Properties predicted by machine learning for possibly hypothetical materials (not calculations).

We ran ML-r2SCAN on Sc4Ga2CN in P-3m1 and found that its ρλ along the worst axis is 132 ×10⁻¹⁶ Ω m². We ran ML-r2SCAN on Sr3In2Al2 in Immm and found that its absorption cross section per particle volume (C$_{abs}$/V) for a small sphere immersed in water, 400 to 700 nm is 23 μm²/μm³. We ran ML-r2SCAN on Tb5Zn3N in I4/mmm and found that its ε$_{2}$ at 1.5 eV excluding the intraband (Drude) term is 24. We ran ML-r2SCAN on LaFeIn10 in Pmmm and found that its mean ε2 over 800–2500 nm (interband only, no Drude term) is 65. When ScZn4Fe6Ni2Pt9 in P4/mmm is calculated with ML-r2SCAN, the unscreened Drude plasma energy is 4.7 eV. When In$_{2}$Au$_{6}$Zr in C2/m, no. 12 is calculated with ML-r2SCAN, the R at λ = 650 nm is 63 %. We ran ML-r2SCAN on Au$_{6}$CuGa$_{3}$In$_{6}$Cs in Im$\bar{3}$, no. 204 and found that its ε$_{2}$ at 1 eV excluding the intraband (Drude) term is 47. We ran ML-r2SCAN on HfTa3Si2 in Fmm2 and found that its mean atomic volume is 17 Å³ per atom.